Calculated results with some random noise added

β-Ga2O3 (C2/m), Fe on Ga's site next to N on O's site | approximate HSE06 (remark: Fe_Ga–N_O(+2) has rearranged away from the named sites; the host may rearrange around Fe_Ga–N_O(+2)) | transition level above valence band (+2/+1): 1.08 eV
zincblende gallium arsenide (F-43m, cubic), tin–zinc defect pair (SnGa–ZnGa) | approximate HSE06 | binding energy (positive if they attract) (between neutral defects): 1.62 eV
monoclinic zirconium dioxide (P2$_1$/c, monoclinic), gallium substitutional on zirconium (GaZr) | approximate HSE06 (remark: the host may rearrange around Ga_Zr(+1); the host may rearrange around Ga_Zr(+2)) | transition level above valence band (+2/+1): -0.08 eV
zincblende gallium phosphide, oxygen–sulfur defect pair (OP–SP) | approximate HSE06 | binding energy (positive if they attract) (O_P(+1) + S_P(+1) → O_P–S_P(+2)): -0.04 eV